crystal  symmetry  system  theory  defect formation enthalpy ΔH$_f$ [eV]
CeNiAl  #62  neutral aluminum vacancy, Al-rich limit  ML-DFT (r2SCAN)  2.25
Hg$_2$SeTe  #115  neutral selenium vacancy, Se-rich limit  ML-r2SCAN+rVV10  1.44